ML estimates for possibly hypothetical materials

ML-r2SCAN meta-GGA gives SiGe₃Rh (space group Fmmm) a solar absorptance αs (opaque) of 43.2 %.
ML-r2SCAN meta-GGA predicts that NbScHf₂RbN₅ (space group R3m) has an electronic DOS g(EF) of 0.189 per eV per atom.
ML-r2SCAN meta-GGA predicts that ZnMgIrPt (space group P4mm) has an imaginary part of the dielectric function at 633 nm of 19.1.
ML-r2SCAN meta-GGA gives Hf₄NdBa₂RbO₁₂ (space group Pm) a cohesive energy of 6.99 eV atom⁻¹.